amorphous Y0.58Ti0.22Ta0.2Ox
functional: ML-r2SCAN
remark: a learned potential made the glass
ε(0): 21.2

amorphous Pb0.54In0.46Ox
functional: ML-r2SCAN
remark: a learned potential made the glass
ε(0): 18.2

amorphous Zr0.42Si0.31Nb0.27Ox
functional: ML-r2SCAN
remark: a learned potential made the glass
ε(0): 14.3

amorphous Ga92Mg8 oxide
functional: ML-r2SCAN
remark: a learned potential made the glass
ε(0): 11.1

amorphous Ta65Ti35 oxide
functional: ML-r2SCAN
remark: a learned potential made the glass
ε(0): 22.1

amorphous Si-Zn-Zr-O-N (cation ratio Si:Zn:Zr = 55:28:17, N/(N+O) = 0.38)
functional: ML-r2SCAN
remark: a learned potential made the glass
ε(0): 10.9

amorphous Si0.7Mg0.23P0.07Ox
functional: ML-r2SCAN
remark: a learned potential made the glass
ε(0): 4.97

amorphous Si0.53La0.28Al0.19Ox
functional: ML-r2SCAN
remark: a learned potential made the glass
ε(0): 9.9

amorphous Al0.46Hf0.24Mg0.22Si0.08Ox
functional: ML-r2SCAN
remark: a learned potential made the glass
ε(0): 11.0

amorphous Ge–As–Se (26 at.% Ge, 47 at.% As and 27 at.% Se)
functional: ML-r2SCAN
remark: a learned potential made the glass
ε(0): 14.8

amorphous Ca-Lu-O-N (cation ratio Ca:Lu = 64:36, N/(N+O) = 0.2)
functional: ML-r2SCAN
remark: a learned potential made the glass
ε(0): 15.5

amorphous As–Se–S (20 at.% As, 52 at.% Se and 28 at.% S)
functional: ML-r2SCAN
remark: a learned potential made the glass
ε(0): 8.2

amorphous Sb56Se39As5
functional: ML-r2SCAN
remark: a learned potential made the glass
ε(0): 36.4

amorphous B0.58Nb0.21Ga0.15Zr0.06Ox
functional: ML-r2SCAN
remark: a learned potential made the glass
ε(0): 8.2

amorphous As–Sb–Se (19 at.% As, 34 at.% Sb and 47 at.% Se)
functional: ML-r2SCAN
remark: a learned potential made the glass
ε(0): 24.4

amorphous Si91Al9 oxynitride with 71% N
functional: ML-r2SCAN
remark: a learned potential made the glass
ε(0): 7.6

amorphous Ge–Sb–S (18 at.% Ge, 28 at.% Sb and 54 at.% S)
functional: ML-r2SCAN
remark: a learned potential made the glass
ε(0): 15.5

amorphous Hf-Si-Al-O-N (cation ratio Hf:Si:Al = 85:10:5, N/(N+O) = 0.37)
functional: ML-r2SCAN
remark: a learned potential made the glass
ε(0): 20.9

amorphous Si65Mg35 oxynitride with 59% N
functional: ML-r2SCAN
remark: a learned potential made the glass
ε(0): 8.9

amorphous Hf0.66Si0.18Ba0.1Sr0.06Ox
functional: ML-r2SCAN
remark: a learned potential made the glass
ε(0): 14.4

amorphous Si72Al17Ba11 oxynitride with 59% N
functional: ML-r2SCAN
remark: a learned potential made the glass
ε(0): 8.7

amorphous Si–Sb–Se (15 at.% Si, 29 at.% Sb and 56 at.% Se)
functional: ML-r2SCAN
remark: a learned potential made the glass
ε(0): 14.8

amorphous tantalum niobium oxide (Nb/(Ta+Nb) = 0.43)
functional: ML-r2SCAN
remark: a learned potential made the glass
ε(0): 21.0

amorphous Lu-Si-B-O-N (cation ratio Lu:Si:B = 55:23:22, N/(N+O) = 0.46)
functional: ML-r2SCAN
remark: a learned potential made the glass
ε(0): 13.1

amorphous Si0.48Zn0.33In0.19Ox
functional: ML-r2SCAN
remark: a learned potential made the glass
ε(0): 8.3

amorphous As22Te58Se20
functional: ML-r2SCAN
remark: a learned potential made the glass
ε(0): 25.7

amorphous Si58P25W17 oxide
functional: ML-r2SCAN
remark: a learned potential made the glass
ε(0): 5.07

amorphous P39Al37Ir24 oxide
functional: ML-r2SCAN
remark: a learned potential made the glass
ε(0): 6.42

amorphous Ti50Al30Zr20 oxide
functional: ML-r2SCAN
remark: a learned potential made the glass
ε(0): 21.1

amorphous titanium germanium tellurium oxide (Ge/(Ti+Ge+Te) = 0.32, Te/(Ti+Ge+Te) = 0.29)
functional: ML-r2SCAN
remark: a learned potential made the glass
ε(0): 16.2

amorphous Ti37Te26Ta23Bi14 oxide
functional: ML-r2SCAN
remark: a learned potential made the glass
ε(0): 24.5

amorphous Sn61Si16W16Ga7 oxide
functional: ML-r2SCAN
remark: a learned potential made the glass
ε(0): 11.9